A fitted model's guesses for materials that may not exist (not first-principles results):

[an ML model of a learned potential] amorphous 51.2SiO2·22Nb2O5·26.8SrO: density (d) = 3.8 g/cc
[an ML model of a learned potential] amorphous Si70Sc30 oxide: density (d) = 2.6 g/cc
[an ML model of a learned potential] a-Al0.62Si0.38O1.147N0.362: density (d) = 2.8 g/cc
[an ML model of a learned potential] amorphous Ge31Si11Sb3S30Te25: density (d) = 3.9 g/cc
[an ML model of a learned potential] amorphous Si47La29Ta24 oxynitride with 8% N: density (d) = 5.0 g/cc
[an ML model of a learned potential] a-Si0.53Al0.38Ti0.09O1.551N0.172: density (d) = 2.6 g/cc
[an ML model of a learned potential] a-Si0.89Y0.11O1.439N0.337: density (d) = 2.7 g/cc
[an ML model of a learned potential] amorphous Si85Sr9La6 oxynitride with 26% N: density (d) = 3.0 g/cc
[an ML model of a learned potential] amorphous 96SiO2·4MgO: density (d) = 2.2 g/cc
[an ML model of a learned potential] a-Sb11Se89: density (d) = 4.4 g/cc
[an ML model of a learned potential] a-As27Sb21Se52: density (d) = 4.7 g/cc
[an ML model of a learned potential] amorphous Si45La30Y25 oxide: density (d) = 4.4 g/cc